A fitted model's guesses for possibly hypothetical materials.

Formula  Theory  Remark  Electron barrier [eV]
ZrSiTe/1L BiOI  ML-r2SCAN+rVV10 with HSE06 band edges  this method failed a lab check  0.10
PdBi2/1L PdSe2  ML-r2SCAN+rVV10 with HSE06 band edges  this method failed a lab check  0.62
monolayer PdS2 on Co(10-10)  ML-r2SCAN+rVV10 with HSE06 band edges  this method failed a lab check  0.88
Zn (0001)/1L Bi2Te3  ML-r2SCAN+rVV10 with HSE06 band edges  this method failed a lab check  -0.67
Cd (10-10)/1L ZrNCl  ML-r2SCAN+rVV10 with HSE06 band edges  this method failed a lab check  0.16
monolayer Bi2Te3 on AuIn2(111)  ML-r2SCAN+rVV10 with HSE06 band edges  this method failed a lab check  -0.75
monolayer InSe on Pd(100)  ML-r2SCAN+rVV10 with HSE06 band edges  this method failed a lab check  0.65
monolayer PdS2 on ZrC(100)  ML-r2SCAN+rVV10 with HSE06 band edges  this method failed a lab check  0.53
Co (10-10)/1L MoS2  ML-r2SCAN+rVV10 with HSE06 band edges  this method failed a lab check  0.68
monolayer HfSe2 on Ti(11-20)  ML-r2SCAN+rVV10 with HSE06 band edges  this method failed a lab check  0.40
NiSi2 (110)/1L PdSe2  ML-r2SCAN+rVV10 with HSE06 band edges  this method failed a lab check  0.96
monolayer ZrSe3 on VS2  ML-r2SCAN+rVV10 with HSE06 band edges  this method failed a lab check  0.90